Machine-learning estimates for materials that may not exist

Compound & Symmetry & Functional & Elastic stiffness constant C33 [GPa] \\
\hline
V3Ru2Rh & P4/mmm & ML-r2SCAN & 356 \\
CaY3Fe8P8 & P4/mmm & ML-r2SCAN & 115 \\
CaNiSi2O6 & C2/c & ML-r2SCAN+U & 281 \\
LiAlSi2C3 & P63/mmc & ML-r2SCAN & 319 \\
BaTi6Ge3Sb & P-6m2 & ML-r2SCAN & 161 \\
Mg4Ag4Pt & I4/mmm & ML-r2SCAN & 97 \\
Si4MnZn3 & P4/mmm & ML-r2SCAN & 187 \\
VNbTe3 & Pnma & ML-r2SCAN & 83 \\
CaSc2ZrO6 & R3 & ML-r2SCAN & 220 \\
Na9Li3Am3AuO8 & P-1 & ML-r2SCAN & 92 \\
C16H14CaP2O4 & C2/c & ML-r2SCAN+rVV10 & 24 \\
TiZr4Ga6 & Cmmm & ML-r2SCAN & 185 \\
MgHfZn2Ba2 & I-42d & ML-r2SCAN & 49 \\
RbI(SeO3)Br2 & P-1 & ML-r2SCAN & 26 \\
Cs2RhOCl5 & Cmcm & ML-r2SCAN+rVV10 & 29 \\
Ta2Co2AlSb & P21 & ML-r2SCAN & 336 \\